Surrogate-model predictions

cubic InP in F-43m, (Si(In)–Sc(In)) defect complex by ML-estimated DFT-HSE06 -> binding energy (positive if they attract) (Sc_In(0) + Si_In(+1) → Sc_In–Si_In(+1)) -0.01 eV
anatase O2Ti, (Ni(i)–Ge(Ti)) defect complex by ML-predicted DFT-HSE06 (remark: shallow levels aren't counted) -> transition level above valence band (+2/+1) 2.41 eV
2H-MoS2, (Ni(i)–Mg(Mo)) defect complex by estimated DFT-HSE06 -> binding energy (positive if they attract) (Fermi level at the conduction band's bottom) 0.9 eV
α-quartz GeO2 in P3121, I(i) diffusion, 1+ charge state by estimated DFT-r2SCAN -> migration barrier 0.86 eV
sinoite (N2OSi2), (V(O)–Zn(Si)) defect complex by surrogate DFT-HSE06 -> binding energy (positive if they attract) (Zn_Si(-2) + v_O(0) → Zn_Si–v_O(-2)) 1.04 eV
alpha-Al2O3 in R-3c, La on Al's site next to interstitial C by ML-estimated DFT-HSE06 -> binding energy (positive if they attract) (between neutral defects) 0.54 eV
ferroelectric orthorhombic HfO2, (N(i)–B(Hf)) defect complex by ML-predicted DFT-HSE06 (remark: shallow levels aren't counted) -> transition level below conduction band (-3/-4) 0.43 eV
diamond (C), (O(i)–Cl(i)) defect complex by ML-DFT-HSE06 (remark: shallow levels aren't counted) -> transition level above valence band (+1/0) 2.84 eV
β-Ga2O3 in C2/m, Ni(i) diffusion, 3+ charge state by estimated DFT-HSE06 -> migration barrier 0.59 eV
SiC in F-43m, S migration by the interstitial mechanism, 3C, charge -2 by ML-DFT-r2SCAN -> migration barrier 1.89 eV
HfZrO4 in Pc, Al on Hf's site next to I on O's site, an ordered alloy by ML-DFT-HSE06 (remark: shallow levels aren't counted) -> transition level below conduction band (0/-2) 0.41 eV
wurtzite GaN in P63mc, (Nb(Ga)–Ge(Ga)) defect complex by estimated DFT-HSE06 (remark: shallow levels aren't counted) -> transition level below conduction band (+2/+1) 0.97 eV
tetragonal SrTiO3 in I4/mcm, Al on Sr's site next to C on O's site by estimated DFT-HSE06 (remark: shallow levels aren't counted) -> transition level above valence band (+3/+1) 2.72 eV
zinc-blende GaAs in F-43m, Fe on Ga's site next to P on Ga's site by ML-estimated DFT-HSE06 -> binding energy (positive if they attract) (Fermi level at mid-gap) 0.69 eV
zinc blende AsB in F-43m, Cr(i) diffusion, 1+ charge state by ML-estimated DFT-HSE06 -> migration barrier 2 eV
monoclinic O2Zr, (Mn(Zr)–La(Zr)) defect complex by ML-DFT-HSE06 -> binding energy (positive if they attract) (La_Zr(+1) + Mn_Zr(+2) → La_Zr–Mn_Zr(+3)) 0.21 eV